A fitted model's guesses for real and hypothetical materials (not calculations).

formula	symmetry	system	functional	remark	donor level (0/1+) above Ev [eV]
Nb2Pd3Se8	Pbam	point defect H_i	ML-r2SCAN with HSE06 band edges	further charges may be stable	0.87